Rough figures, taken from calculations and perturbed at random

Crystal & Space group & System & Method & Remark & Result \\
\hline
monoclinic hafnia & P2$_1$/c, no. 14 & F$_{i}$-Zr$_{Hf}$ pair & approximate HSE06 & Zr_Hf–F_i(+1) can rearrange into a lower defect; the host may rearrange around Zr_Hf–F_i(0); Zr_Hf–F_i can rearrange into a lower defect & transition level above valence band (+1/0) 0.52 eV \\
4H-silicon carbide & - & Mg$_{Si}$-Mg$_{Si}$ pair & approximate HSE06 & Mg_Si–Mg_Si can rearrange into a lower defect & transition level above valence band (-1/-2) 0.71 eV \\
CaF2 & Fm-3m & Y on Ca's site next to interstitial H & approximate HSE06 & the host may rearrange around Y_Ca–H_i(-1); the host may rearrange around Y_Ca–H_i(-2) & transition level above valence band (-1/-2) 9.33 eV \\
HfZrO$_4$ (HZO) & Pc, no. 7 & W$_{Hf}$-Sc$_{Hf}$ pair, ordered alloy structure & approximate HSE06 & some electrons of Sc_Hf–W_Hf(-4) may be the host's own & transition level above valence band (-2/-4) 5.58 eV \\
molybdenite (molybdenum disulphide) & P6$_3$/mmc, no. 194 & H$_{i}$-Se$_{S}$ pair & approximate HSE06 & - & transition level above valence band (+1/0) 1.12 eV \\
wurtzite aluminum nitride & - & V$_{Al}$-Ge$_{Al}$ pair & approximate HSE06 & - & transition level above valence band (-1/-2) 1.9 eV \\
cubic yttria & Ia$\bar{3}$, no. 206 & O$_{i}$ center & approximate HSE06 & - & transition level above valence band (0/-2) 1.85 eV \\
bixbyite indium(III) oxide & Ia$\bar{3}$, no. 206 & F$_{i}$-Si$_{In}$ pair & approximate HSE06 & the host may rearrange around Si_In–F_i(+1); Si_In–F_i(0) is lower with its parts further apart; Si_In–F_i can rearrange into a lower defect & transition level above valence band (+1/0) 1.45 eV \\
α-quartz silicon dioxide & - & F$_{O}$-C$_{Si}$ pair & approximate HSE06 & - & transition level above valence band (+1/0) 4.28 eV \\
ZnTe & F-43m & Zn vacancy & approximate HSE06 & - & transition level above valence band (-1/-2) -0.03 eV \\
diamond cubic Si & Fd-3m & Pt on Si's site next to interstitial F & approximate HSE06 & at or just beyond a band edge in HSE06 & transition level above valence band (-1/-2) 1.02 eV \\
InGaZnO$_4$ (IGZO) & P2/m, no. 10 & O$_{i}$-Ga$_{Zn}$ pair, ordered alloy structure & approximate HSE06 & - & transition level above valence band (+1/-1) 2.3 eV \\
C (carbon) & Fd$\bar{3}$m, no. 227 & Sn$_{C}$-Be$_{C}$ pair & approximate HSE06 & - & transition level above valence band (+1/0) 0.17 eV \\
hexagonal lanthana & - & V$_{La}$-Ge$_{La}$ pair & approximate HSE06 & the host may rearrange around Ge_La–v_La(-4); Ge_La–v_La(-4) may not be converged; some electrons of Ge_La–v_La(-6) may be the host's own; Ge_La–v_La(-6) may not be converged; Ge_La–v_La can rearrange into a lower defect; the host may rearrange around Ge_La–v_La(-6) & transition level above valence band (-4/-6) 4.82 eV \\
alpha-SnO & P4/nmm & In on Sn's site next to In on Sn's site & approximate HSE06 & - & transition level above valence band (0/-1) 0.37 eV \\